Estimates, from a fitted model

For each compound: ML-estimated band gap [electronvolts]; ML-estimated melting point [K]; ML-estimated room-temperature thermal conductivity [W/(cm K)]; ML-estimated enthalpy of formation [eV per atom]; ML-estimated volume per atom V₀ [Å^3]
Li2Al2GeS6 [Cc]: 3.8 1165 0.0279 -1.18 21
Ag4.9Cu0.1IO6: 1.5 916 0.0103 -0.29 13.7
LiMg0.99Zn0.01P: 2.2 1627 0.071 -0.91 18.2
Rb2SeI6: 1.3 686 0.00458 -0.72 41
TlGa2CuSe4: 1.5 1052 0.0099 -0.60 24
In0.53Ga0.37Al0.1As0.96P0.04: 1.0 1194 0.0451 -0.36 25
RbSrCl3: 7.6 1031 0.0129 -2.63 33
H2SeC2S2N2Cl2: 2.8 382 0.0169 0.05 17.0